Surrogate-model predictions

formula, space group, system, method, remark, result
monoclinic HfO2, P2_1/c, arsenic substituting for oxygen adjacent to an oxygen vacancy, ML-predicted HSE06 hybrid DFT, shallow levels aren't counted, ε(0/+) − Ev 4.3 eV
3C-SiC, F-43m, "P_i diffusion, singly positive", ML-predicted r2SCAN meta-GGA, -, migration barrier 1.87 eV